Surrogate-model predictions

ML-estimated HSE06 run on InGaZnO4 (P2/m), nearest-neighbour configuration of one Na atom in place of a host Ga atom and the Cd_Ga substitutional defect, an ordered alloy (remark: shallow levels aren't counted) finished: energy of the +1/0 transition above the valence band top = 0.18 eV
ML-predicted HSE06 run on bulk 2H-WSe2, In substituting for W with an interstitial H atom as its nearest neighbour (remark: shallow levels aren't counted) finished: 0/-1 level relative to the VBM = 0.21 eV
ML-predicted HSE06 run on wurtzite AlN, Mg replacing an Al atom next to Se substituting for N (remark: shallow levels aren't counted) finished: ε(+3/+2) above the valence band maximum = 0.48 eV
surrogate HSE06 run on rutile TiO2, complex of potassium on the titanium site and potassium replacing a titanium atom (remark: shallow levels aren't counted) finished: ε(-2/-4) − E_V = 1.46 eV
ML-estimated HSE06 run on rutile GeO2, nearest-neighbour configuration of B at a site normally held by Ge and Cu occupying one Ge site (remark: shallow levels aren't counted) finished: ε(-2/-3) − E_V = 1.95 eV
ML-predicted HSE06 run on β-Ga2O3, nearest-neighbor pair of interstitial chlorine and strontium in place of one gallium atom (remark: shallow levels aren't counted) finished: transition level below conduction band (-1/-2) = 0.32 eV
estimated HSE06 run on bulk 2H-MoS2, substitutional Ni on the Mo sublattice beside Ca on the Mo site finished: association energy for Ca_Mo(-2) + Ni_Mo(0) → Ca_Mo–Ni_Mo(-2) = 0.45 eV
estimated HSE06 run on monoclinic HfO2, one Na atom in an interstitial position and the W-on-Hf substitution on neighbouring sites (remark: shallow levels aren't counted) finished: +3/+2 charge-state transition energy above the VBM = 2.62 eV